Surrogate-model predictions

Formula  Theory  Remark  Work of separation [J/m²]
I-42m Zr3GeO8(001) on Fm-3m CaO(100)  estimated r2SCAN+rVV10  -  1.09
tetragonal PbTiO3(100)/Y2Si2O7(010) interface  estimated r2SCAN+rVV10  -  1.99
BaAg5(11-21)/CaZnF4(001) interface  estimated r2SCAN+rVV10  this method failed a lab check: work of separation  0.8
Fm-3m Ag(100) on I4/mmm MoSi2(001)  estimated r2SCAN+rVV10  -  2.19
Pm-3m Sr3SnO(110) on Cmcm ScGe(111)  estimated r2SCAN+rVV10  -  0.91
Ti8C5(01-12)/V(110) interface  estimated r2SCAN+rVV10  -  4.16
Nd(0001)/Ru5Si3(010) interface  estimated r2SCAN+rVV10  -  3.72
Ag(001)/NbO(110) (niobium monoxide structure)  estimated r2SCAN+rVV10  this method has passed no lab check, and failed one on pairs that react  2.04
PrPt2(100)/AuZn(111) interface  estimated r2SCAN+rVV10  -  2.84
P42/mnm NiF2(110) on Pnnm FeSe2(101)  estimated r2SCAN+rVV10  -  0.4
GaSe(0001) (P6_3/mmc)/BiOCl(001) interface  estimated r2SCAN+rVV10  -  0.19
P6/mmm TiB2(10-12) on P4/nmm TmOI(001)  estimated r2SCAN+rVV10  this method failed a lab check: work of separation  0.8
Pnma Ni2Si(101) on P21/c LaVO4(010)  estimated r2SCAN+rVV10  this method failed a lab check: work of separation  1.01
SmRh(111)/CaMg2As2(10-11) interface  estimated r2SCAN+rVV10  this method failed a lab check: work of separation  1.75
PrSF(001)/Cu2CdSnTe4(001) interface  estimated r2SCAN+rVV10  -  0.43
TiSe2(0001)/hexagonal YSi2(10-10) interface  estimated r2SCAN+rVV10  -  0.45
RuO2(100)/V3B4(110) interface  estimated r2SCAN+rVV10  -  3.6
PtP2(100)/DyCl3(001) interface  estimated r2SCAN+rVV10  -  0.39
C2/m Ni3Sn4(20-1) on Pm-3m LaZn(100)  estimated r2SCAN+rVV10  -  2.68
tetragonal MoO2(100)/Pd20Te7(11-20) interface  estimated r2SCAN+rVV10  -  0.85
Bi2MgO6(100)/CdAs2O6(10-10) interface  estimated r2SCAN+rVV10  -  1.56
R-3m PtCoO2(01-12) on Fm-3m Co(110)  estimated r2SCAN+rVV10  -  2.87
PtCoO2(01-12)/GaAs(110) interface  estimated r2SCAN+rVV10  this method failed a lab check: work of separation  0.99
P-6m2 WC(11-20) on P4/mmm MnPt(110)  estimated r2SCAN+rVV10  -  3.79
Cu3Al(100)/YCu5(0001) interface  estimated r2SCAN+rVV10  -  3.29
Al(100)/SrTiN2(001) interface  estimated r2SCAN+rVV10  this method failed a lab check: work of separation  1.21
Hf3Si2(110)/Nb3Pt(110) interface  estimated r2SCAN+rVV10  -  5
hexagonal NbN(10-11)/ZrSi2(010) interface  estimated r2SCAN+rVV10  -  4.16
VH2(111)/Si(111) interface  estimated r2SCAN+rVV10  this method failed a lab check: work of separation  1.88
P63/mmc Cr2AlC(0001) on Fd-3m LiGa(111)  estimated r2SCAN+rVV10  -  2.85
Pm-3m SmRh(100) on I4/mcm V5Si3(100)  estimated r2SCAN+rVV10  -  4.99
NbTe2(20-1)/Pd(100) interface  estimated r2SCAN+rVV10  -  1.86